ML-r2SCAN predicts that MgCoZn2 in I-4m2 has an interband imaginary permittivity ε″ at 1.25 eV of 29.2.
ML-r2SCAN predicts that Ga2Au2ScSr in P-3m1 has an interband imaginary permittivity ε″ at 1.25 eV of 15.4.
ML-r2SCAN gives Rh2Ir4CuV3Zr2 in Pmmn an interband imaginary permittivity ε″ at 1.25 eV of 39.5.
ML-r2SCAN predicts that Ca10Zr6Cu2Pt13 in R3m has an interband imaginary permittivity ε″ at 1.25 eV of 27.1.
ML-r2SCAN gives Pt2Nb2Ca in P4/mbm an interband imaginary permittivity ε″ at 1.25 eV of 30.3.
ML-r2SCAN gives Al7Cu2La2In in R-3m an interband imaginary permittivity ε″ at 1.25 eV of 47.4.
ML-r2SCAN predicts that Ta3Nb5B4Mo4 in Amm2 has an interband imaginary permittivity ε″ at 1.25 eV of 37.7.
ML-r2SCAN+rVV10 predicts that In3Y4 in R-3m has an interband imaginary permittivity ε″ at 1.25 eV of 28.2.
ML-r2SCAN gives Cr6Os4Pt8Rh3 in P-1 an interband imaginary permittivity ε″ at 1.25 eV of 54.9.
ML-r2SCAN predicts that InAu5Pd6 in Immm has an interband imaginary permittivity ε″ at 1.25 eV of 27.0.
ML-r2SCAN predicts that Sn2Ni9Ti in P4/mmm has an interband imaginary permittivity ε″ at 1.25 eV of 64.
ML-r2SCAN predicts that Zn2Rh2TiPtIn2 in P-4m2 has an interband imaginary permittivity ε″ at 1.25 eV of 25.5.
ML-r2SCAN predicts that GaIr2Ba2Sb3 in Cm has an interband imaginary permittivity ε″ at 1.25 eV of 17.6.
ML-r2SCAN predicts that Al4AgPd3Y2 in P-4m2 has an interband imaginary permittivity ε″ at 1.25 eV of 19.5.
ML-r2SCAN predicts that CaAu2Sb2 in Cmcm has an interband imaginary permittivity ε″ at 1.25 eV of 28.0.
ML-r2SCAN gives Ga3Ag6Sr2 in Aem2 an interband imaginary permittivity ε″ at 1.25 eV of 32.1.
ML-r2SCAN predicts that CuCoAl14Y2La2 in Cmcm has an interband imaginary permittivity ε″ at 1.25 eV of 38.2.
ML-r2SCAN predicts that AgYCa in I4mm has an interband imaginary permittivity ε″ at 1.25 eV of 21.1.
ML-r2SCAN gives Au2NiGa2V6Ti in P4/mmm an interband imaginary permittivity ε″ at 1.25 eV of 29.5.
ML-r2SCAN predicts that In2Cu3Ge6Pd12Au26 in P1 has an interband imaginary permittivity ε″ at 1.25 eV of 31.8.
ML-r2SCAN+rVV10 predicts that Y5RuSb2 in Pnma has an interband imaginary permittivity ε″ at 1.25 eV of 21.1.
ML-r2SCAN gives B2SbIr4Pd6Au in P-42m an interband imaginary permittivity ε″ at 1.25 eV of 36.3.
ML-r2SCAN+rVV10 gives La2SbTe in C2/m an interband imaginary permittivity ε″ at 1.25 eV of 0.67.
ML-r2SCAN+rVV10 gives InSm2Ge2 in P4/mbm an interband imaginary permittivity ε″ at 1.25 eV of 27.3.